Estimates for ideal, clean interfaces

tetragonal Nb4O5 (100)/hexagonal CdS (11-20) interface by ML-r2SCAN+rVV10 (remark: this method failed a lab check: work of separation) → work of separation 1.78 J m-2
tetragonal Co2B (101)/orthorhombic Ni3B (010) interface by ML-r2SCAN+rVV10 → work of separation 4.92 J m-2
α-Pt2Si (101)/orthorhombic YGe3 (021) interface by ML-r2SCAN+rVV10 → work of separation 2.3 J m-2
cubic Yb (111)/cubic Li2AgSb (100) interface by ML-r2SCAN+rVV10 (remark: this method failed a lab check: work of separation) → work of separation 1.36 J m-2
rhombohedral GeTe (11-20)/cubic SrSe (100) interface by ML-r2SCAN+rVV10 → work of separation 0.43 J m-2
cubic ZrIr3 (111)/L12 ThRh3 (100) interface by ML-r2SCAN+rVV10 → work of separation 4.5 J m-2
orthorhombic RuAs2 (101)/cubic Si (100) interface by ML-r2SCAN+rVV10 → work of separation 2.29 J m-2
β′-TaRu (110)/tetragonal YSi2 (103) interface by ML-r2SCAN+rVV10 → work of separation 3.44 J m-2
hexagonal AuSn (0001)/γ′-Cu3Al (100) interface by ML-r2SCAN+rVV10 → work of separation 2.07 J m-2
Fm-3m Th(110) on P4/nmm CaHCl(001) by ML-r2SCAN+rVV10 (remark: this method failed a lab check: work of separation) → work of separation 0.33 J m-2
tetragonal AgLaOS (102)/tetragonal Sr3Ti2O7 (001) interface by ML-r2SCAN+rVV10 → work of separation 1.01 J m-2
cubic GaAs (111)B/tetragonal AgAuF4 (112) interface by ML-r2SCAN+rVV10 → work of separation 1.02 J m-2
trigonal TiSe2 (0001)/hexagonal Pd2Ge (10-10) interface by ML-r2SCAN+rVV10 → work of separation 1.04 J m-2
CsCl-type NdCd (111)/rhombohedral CsICl2 (01-12) interface by ML-r2SCAN+rVV10 (remark: this method failed a lab check: work of separation) → work of separation 2.33 J m-2
L12 Ni3Si (111)/pyrite-type PdAs2 (111) interface by ML-r2SCAN+rVV10 → work of separation 2.76 J m-2
P63/mmc InGaO3(0001) on Cm ScAl3N4(010) [wurtzite (11-20)] by ML-r2SCAN+rVV10 → work of separation 2.95 J m-2
F-43m AlAs(110) on R-3m CuAlO2(01-12) by ML-r2SCAN+rVV10 → work of separation 0.63 J m-2
hexagonal AuSn (10-10)/tetragonal Ta2Se (001) interface by ML-r2SCAN+rVV10 → work of separation 0.58 J m-2
cubic YB6 (111)/tetragonal Nb5Si3 (110) interface by ML-r2SCAN+rVV10 → work of separation 3.09 J m-2
Pm-3m NdB6(111) on Fddd TiGe2(001) by ML-r2SCAN+rVV10 → work of separation 2 J m-2
cubic LaS (100)/WC-type MoP (10-11) interface by ML-r2SCAN+rVV10 → work of separation 2.45 J m-2
Cd (0001)/Sr-ended SrHfO3 (101) by ML-r2SCAN+rVV10 (remark: this method failed a lab check: a work of adhesion's change between two substrates) → work of separation 0.68 J m-2
tetragonal Ir3Si (110)/orthorhombic BaZnOS (001) interface by ML-r2SCAN+rVV10 (remark: this method failed a lab check: work of separation) → work of separation 1.72 J m-2
tetragonal ZrH2 (112)/trigonal Ti2O (10-10) interface by ML-r2SCAN+rVV10 → work of separation 2.88 J m-2